Output of a DFT surrogate (not simulated directly)

| Crystal | Symmetry | Method | Refractive index n (λ → ∞) |
|---|---|---|---|
| triclinic Hg2Sc4ThK2S11 | P-1, triclinic | ML-r2SCAN+rVV10 shifted to the HSE06 gap | 2.41 |
| Ba2Sb2O2Se3 | C2/m | ML-r2SCAN+rVV10 shifted to the HSE06 gap | 3.07 |
| triclinic Sn2YNaF8 | P-1, triclinic | ML-r2SCAN+rVV10 shifted to the HSE06 gap | 1.71 |
| monoclinic VNaO3 | C2/c, monoclinic | ML-r2SCAN shifted to the HSE06 gap | 1.87 |
| Na4LaCe3S8 | R-3m | ML-r2SCAN+rVV10 shifted to the HSE06 gap | 2.07 |
| CaZnSbCl | P-1 | ML-r2SCAN shifted to the HSE06 gap | 2.81 |
| orthorhombic PbRb2I4 | Cmmm, orthorhombic | ML-r2SCAN shifted to the HSE06 gap+SOC | 1.97 |
| triclinic Ta2NpZr2Sr4O15 | P-1, triclinic | ML-r2SCAN shifted to the HSE06 gap | 2.00 |
| CaAsF5 | P21/c | ML-r2SCAN shifted to the HSE06 gap | 1.543 |
| CuBe2AlTe4 | I-42m | ML-r2SCAN+rVV10 shifted to the HSE06 gap | 2.72 |
| triclinic Sn2CuAg3Ba2Se8 | P1, triclinic | ML-r2SCAN+rVV10 shifted to the HSE06 gap | 2.71 |
| triclinic AuMnS2O8 | P-1, triclinic | ML-r2SCAN shifted to the HSE06 gap | 1.87 |
| CrMgO3 | P21/c | ML-r2SCAN+U shifted to the HSE06 gap | 2.41 |
| orthorhombic K2RbB6O10F | P212121, orthorhombic | ML-r2SCAN shifted to the HSE06 gap | 1.506 |
| LaCuNb2N8 | P-1 | ML-r2SCAN shifted to the HSE06 gap | 2.99 |
| rhombohedral InMn3I8 | R-3m, rhombohedral | ML-r2SCAN+U+rVV10 shifted to the HSE06 gap | 2.26 |